Estimates from a network trained on simulations for real and hypothetical materials (not calculations)

* tetragonal Au2S [P4/nmm], at T = 300 K: ML-r2SCAN+rVV10 isotopically pure κ_ph 2.46 W/(m·K)
* tetragonal BaCa2As2 [P4/mnc], at T = 300 K: ML-r²SCAN isotopically pure κ_ph 1.89 W/(m·K)
* rhombohedral Be2CdSi3As3P3 [R3m]: ML-r²SCAN isotopically pure average lattice thermal conductivity at 300 K (r2SCAN, BTE) 21.2 W/(m·K)
* tetragonal TlPrTe4 [P4/nbm]: ML-r2SCAN+rVV10 isotopically pure average lattice thermal conductivity at 300 K (r2SCAN, BTE) 0.68 W/(m·K)
* orthorhombic CdGaPTe [Pca21], temperature: 300: ML-r²SCAN isotopically pure average lattice thermal conductivity at 300 K (r2SCAN, BTE) 5.6 W/(m·K)
* triclinic La3(BO3)S3 [P-1], at T = 300 K: ML-r²SCAN isotopically pure κ_ph 2.75 W/(m·K)
* orthorhombic CsHoCoSe3 [Cmcm], at T = 300 K: ML-r2SCAN+rVV10 isotopically pure κ_ph 1.80 W/(m·K)
* tetragonal KRb7Sm8Se16 [I-42d], at T = 300 K: ML-r2SCAN+rVV10 isotopically pure κ_ph 1.40 W/(m·K)
* monoclinic Mn2NbO3(VO4) [Cm], at T = 300 K: ML-r2SCAN+U isotopically pure κ_ph 2.02 W/(m·K)
* tetragonal Mn2CrO4 [P42/m], at T = 300 K: ML-r2SCAN+U isotopically pure κ_ph 18.4 W/(m·K)
* tetragonal Ag3InGa2Te6 [I-4], at T = 300 K: ML-r2SCAN+rVV10 isotopically pure κ_ph 1.21 W/(m·K)
* monoclinic ZnScMo3O8 [Cc], at T = 300 K: ML-r2SCAN+U isotopically pure κ_ph 7.6 W/(m·K)
* tetragonal Ca4BiPO [I4mm], at T = 300 K: ML-r2SCAN+rVV10 isotopically pure κ_ph 2.80 W/(m·K)
* Zn4In2As3I5 [Amm2], at 300 K: ML-r2SCAN+rVV10 isotopically pure κ_ph 1.19 W/(m·K)
* orthorhombic MgP2 [Pna21], at T = 300 K: ML-r²SCAN isotopically pure κ_ph 12.4 W/(m·K)
* orthorhombic Sc3GaTe6 [Cmc21]: ML-r2SCAN+rVV10 isotopically pure average lattice thermal conductivity at 300 K (r2SCAN, BTE) 1.37 W/(m·K)
* monoclinic ordered SrTe0.5Se2.5 [Cm], at T = 300 K: ML-r2SCAN+rVV10 isotopically pure κ_ph 0.85 W/(m·K)
* tetragonal CsRb3Au4S4 [P-4], at T = 300 K: ML-r2SCAN+rVV10 isotopically pure κ_ph 0.49 W/(m·K)
* triclinic Ca4Ga4O11 [P1]: ML-r²SCAN isotopically pure average lattice thermal conductivity at 300 K (r2SCAN, BTE) 2.26 W/(m·K)
* tetragonal Hf2Au2InBi [I-42d], at T = 300 K: ML-r²SCAN isotopically pure κ_ph 6.7 W/(m·K)
* orthorhombic C10S9O6 [Pbcn], at T = 300 K: ML-r²SCAN isotopically pure κ_ph 1.80 W/(m·K)
* monoclinic Li5Sc3Cr2Sn3O16 [P21/c]: ML-r²SCAN isotopically pure average lattice thermal conductivity at 300 K (r2SCAN, BTE) 6.3 W/(m·K)
* Ca2AsNbO6 [P21/c], at 300 K: ML-r²SCAN isotopically pure κ_ph 2.98 W/(m·K)
* AcBr3 [P63/m], at 300 K: ML-r2SCAN+rVV10 isotopically pure κ_ph 1.78 W/(m·K)